# Properties predicted by machine learning for real and hypothetical materials

A (141)-oriented surface of orthorhombic SnHf6Sb4C3 (Imm2) was studied in ML-DFT (r2SCAN), where its tensile surface stress averaged over directions equals 1.56 N/m. Within ML-DFT (r2SCAN), a (10-10)-oriented surface of hexagonal Zn2Ca (P63/mmc) is found to have a tensile surface stress averaged over directions of 0.79 N/m. A (210)-oriented surface of cubic AlGa3As4 (P-43m) was studied in ML-r2SCAN+rVV10, where its tensile surface stress averaged over directions equals 1.15 N/m. A (10-10)-oriented surface of trigonal Cu2RaGeS4 (P3121) was studied in ML-DFT (r2SCAN), where its tensile surface stress averaged over directions equals 0.00 N/m. A (20-1)-oriented surface of monoclinic TeSe2 (C2/m) was studied in ML-r2SCAN+rVV10, where its tensile surface stress averaged over directions equals 0.00 N/m. Within ML-DFT (r2SCAN), a (100)-oriented surface of monoclinic C13H13N3OS (P21) is found to have a tensile surface stress averaged over directions of 0.10 N/m. A (0001)-oriented surface of hexagonal AlV3 (P63/mmc) was studied in ML-DFT (r2SCAN), where its tensile surface stress averaged over directions equals 1.21 N/m. Within ML-DFT (r2SCAN), a (10-12)-oriented surface of trigonal Al7YN8 (P3m1) is found to have a tensile surface stress averaged over directions of 0.18 N/m.